Learned estimates of DFT results (not first-principles results)

Within ML-r2SCAN shifted to the HSE06 gap, Ag$_{3}$SCl$_{7}$ (space group Cmc2$_{1}$) is found to have a birefringence at long wavelengths of 0.33.

NaSrBi (space group P-62m) was studied in ML-r2SCAN shifted to the HSE06 gap with spin–orbit coupling, where its birefringence at long wavelengths equals 0.041.

Within ML-r2SCAN shifted to the HSE06 gap with spin–orbit coupling, Na$_{2}$SrThSe$_{4}$ (space group P2/m) is found to have a birefringence at long wavelengths of 0.125.

Ni$_{2}$Ge$_{3}$O$_{8}$ (space group C2/m) was studied in ML-r2SCAN shifted to the HSE06 gap, where its birefringence at long wavelengths equals 0.048.

LiTlSrO$_{3}$ (space group P2$_{1}$/m) was studied in ML-r2SCAN shifted to the HSE06 gap, where its birefringence at long wavelengths equals 0.096.

Within ML-r2SCAN+U shifted to the HSE06 gap, GaPaZrO$_{6}$ (space group P-31c) is found to have a birefringence at long wavelengths of 0.069.

CdGaCl$_{6}$ (space group C2) was studied in ML-r2SCAN+U+rVV10 shifted to the HSE06 gap, where its birefringence at long wavelengths equals 0.265.

Within ML-r2SCAN+U shifted to the HSE06 gap, NiHfO$_{3}$ (space group Pnma) is found to have a birefringence at long wavelengths of 0.048.

Within ML-r2SCAN+rVV10 shifted to the HSE06 gap, ordered Cs$_{0.5}$Rb$_{1.5}$Se (space group Pmc2$_{1}$) is found to have a birefringence at long wavelengths of 0.0110.

Within ML-r2SCAN+rVV10 shifted to the HSE06 gap, C4H6ClLiO2 (space group Pca21) is found to have a birefringence at long wavelengths of 0.071.

Within ML-r2SCAN shifted to the HSE06 gap, CuZnAs$_{2}$O$_{7}$ (space group P2$_{1}$/c) is found to have a birefringence at long wavelengths of 0.073.

Cs2AuCl5 (space group I4mm) was studied in ML-r2SCAN+rVV10 shifted to the HSE06 gap, where its birefringence at long wavelengths equals 0.47.

Sr$_{4}$OF$_{6}$ (space group P4$_{2}$/nmc) was studied in ML-r2SCAN shifted to the HSE06 gap, where its birefringence at long wavelengths equals 0.0031.

Within ML-r2SCAN shifted to the HSE06 gap, FrIn$_{5}$S$_{8}$ (space group C2/m) is found to have a birefringence at long wavelengths of 0.045.

As$_{2}$CoPdO$_{6}$ (space group P-1) was studied in ML-r2SCAN+U shifted to the HSE06 gap, where its birefringence at long wavelengths equals 0.142.

Within ML-r2SCAN shifted to the HSE06 gap, Pb$_{2}$TiO(AsO$_{4}$)$_{2}$ (space group P2$_{1}$/c) is found to have a birefringence at long wavelengths of 0.065.